crystal & symmetry & functional & elastic constant (C44) [GPa] \\
\hline
TiZrGeC & P-6m2 & ML-r²SCAN & 120.5 \\
ScNb$_{2}$Sb & Cmcm & ML-r²SCAN & 46.0 \\